Learned estimates of DFT results (not first-principles results):

According to ML-DFT (r2SCAN), TiScGa2 (Amm2) has a colour CIELAB (L*) of 73.
According to ML-DFT (r2SCAN), LaPdGa₄ (Cmcm, no. 63) has a colour CIELAB (L*) of 85.
At the ML-DFT (r2SCAN) level, Ba₃Ta₇GeS (C2/m, no. 12) shows a colour CIELAB (L*) of 74.
At the ML-DFT (r2SCAN) level, CaMg₃Fe (P6₃/mmc, no. 194) shows a colour CIELAB (L*) of 83.